Estimates, from a fitted model

Columns: ML-estimated band gap [electron-volts]; ML-estimated volume per atom [Å^3]; ML-estimated coefficient of thermal expansion [10⁻⁶/K]; ML-estimated Young's modulus [GPa]
AlCr3(BO3)4: 3.57 8.69 5.8 301
Ca3O6Sn2Sr: 2.88 16.63 11.9 90
Lu0.31Pr0.69VO4: 3.36 14.12 4.5 120
Al0.15B5.85As: 3.26 9.42 5.2 371
H2I2MnO: 3.60 22.5 22.4 21.1
Ba0.85Ca0.15Mn2O3: 3.21 13.94 13.8 125
Cs2ErNa3Te4: 2.47 37.7 27.8 23.0
TaTiAl0.95Rh0.05O6: 3.14 10.50 6.0 299